Surrogate-model predictions

Sr(111) on ZnO(11−20) (wurtzite structure) by estimated r²SCAN+rVV10 (remark: this method failed a lab check: a work of adhesion's change between two substrates) → ideal work of separation 1.58 J/m²
LaRh (001)/CaTi₂O₄ (001) stack by estimated r²SCAN+rVV10 → ideal work of separation 1.69 J/m²
P3221 SiO2(10-10) on Pcca BiGaO3(100) by estimated r²SCAN+rVV10 → ideal work of separation 2.97 J/m²
P6/mmm YB2(10-11) on Cmcm HfTe5(010) by estimated r²SCAN+rVV10 → ideal work of separation 1.02 J/m²
WSi₂ (001)/Rh (100) stack by estimated r²SCAN+rVV10 → ideal work of separation 5.56 J/m²
Cr₃C₂ (100)/ErMg (100) stack by estimated r²SCAN+rVV10 → ideal work of separation 3.71 J/m²
CuInS₂ (101)/ZnTe (110) stack by estimated r²SCAN+rVV10 → ideal work of separation 0.6 J/m²
Sb(0001) on NaTaO3(010) (orthorhombic perovskite structure) by estimated r²SCAN+rVV10 (remark: this method failed a lab check: a work of adhesion's change between two substrates) → ideal work of separation 0.31 J/m²